Rough figures, taken from calculations and perturbed at random

1. monoclinic HfO2 in P21/c, C on O's site next to interstitial F: approximate DFT-HSE06 (remark: C_O–F_i(+5) can rearrange into a lower defect; C_O–F_i(+5) may not be converged; C_O–F_i(+4) can rearrange into a lower defect; C_O–F_i can rearrange into a lower defect) transition level above valence band (+5/+4) 1.68 eV